ML-r²SCAN gives CdS(10-10) contacted by Ta₅As₄ an interfacial energy σ of 0.66 J/m². ML-r²SCAN+U predicts that Ba3FeSi2O8 in Pmc21 (remark: without LO-TO splitting) has a highest phonon wavenumber at q = 0 (without LO–TO splitting) of 987 cm^-1. ML-r²SCAN+rVV10 predicts that Cl₄InNa in Pbcn has a bulk modulus B0 of 22.2 GPa. ML-r²SCAN gives ZnO(10-10) contacted by ZrPd₃ an interfacial energy σ of 0.20 J/m². ML-RPBE gives InNi₂Sb₂ (100) in P4/nmm a CO adsorption energy using the revised PBE functional of Hammer, Hansen and Nørskov of -1.17 eV. ML-r²SCAN predicts that Mg₇₂Y₂₈ amorphous alloy (remark: a learned potential made the glass) has a formation energy per atom of 0.04 eV/atom. an ML model of a dielectric-dependent hybrid+SOC predicts that the junction between Sr₀.₅Pb₀.₅ZrO₃ and BaZrO₃ on a (001) SrTiO₃ substrate (remark: this method failed a lab check) has a CBO (second layer − the first layer) of -0.19 eV. an ML model of a dielectric-dependent hybrid+SOC gives the junction between Sr₀.₅Pb₀.₅Zr₀.₇₅Ti₀.₂₅O₃ and SrHfO₃ on a (001) SrTiO₃ substrate (remark: this method failed a lab check) a VBO (first layer − the second layer) of 1.43 eV.